Approximate values from a learned model for possibly hypothetical materials (not calculations).

1. Fm-3m TiN(100) on Fm-3m LuS(100): ML-r2SCAN+rVV10 (remark: this method failed a lab check) ideal work of separation 1.10 J/m²
2. Ta12Mn18Si2Ge3Pb5 (Pmma), (211) slab: ML-r²SCAN surface energy γ 1.57 J/m²
3. MgRaCo4O8 (P21/c): ML-HSE06 ε∞ 4.84
4. TiTa2S2 (P-3m1): ML-r2SCAN+rVV10 mean linear CTE at room temperature 8.1 10⁻⁶/K
5. glassy Bi0.55Zr0.16Zn0.15Ta0.14O1.645: ML-r2SCAN with HSE06's shift (remark: a learned potential made the glass; this method failed a lab check) predicted Tauc optical gap 3.52 eV
6. Ga2MgCa3 (Pmc21): ML-r²SCAN plasma frequency ωp 2.67 eV
7. Os3CoTi4Ta4 (P-3m1): ML-r²SCAN bulk modulus 223 GPa
8. GaIrHf4 (C2/m): ML-r²SCAN plasma frequency ωp 3.50 eV
9. Zr4RuPt2 (C2/m): ML-r²SCAN modulus of rigidity 46.9 GPa
10. TaNb2B2 (Cmmm), migration of the B vacancy, path: the easiest: ML-r2SCAN on a learned potential's paths activation energy for migration 2.17 eV
11. Cu4CaSrSb4 (F-43m), Cu–Sb antisite pair, charge: 0: ML-r²SCAN site-exchange energy for two neighboring atoms 1.77 eV
12. PtNiCaS4 (P312): ML-r2SCAN+U (remark: without LO-TO splitting) highest optical phonon frequency at Γ 366 1/cm
13. Ga4AuSr (Cmcm), (112) slab: ML-r²SCAN surface energy γ 0.69 J/m²
14. ZnBaO2 (P3121), Zr substituting for Ba (Zr_Ba): ML-HSE06 (remark: further charges may be stable) transition level ε(+/0) measured from the VBM 3.79 eV
15. Ga3Fe3Mn2 (Cmmm): ML-r²SCAN plasma frequency ωp 4.31 eV
16. TbScO3 (R3c): ML-r2SCAN+U (remark: without LO-TO splitting) highest optical phonon frequency at Γ 658 1/cm